the Si0.28125Ge0.59375Sn0.125/Al0.0625Ga0.9375As0.75Sb0.25 heterojunction grown on Si0.75Ge0.25(001) was studied in ML-HSE06 + SOC (remark: this method failed a lab check), where its VBM of Si0.28125Ge0.59375Sn0.125 relative to Al0.0625Ga0.9375As0.75Sb0.25 equals 0.25 eV.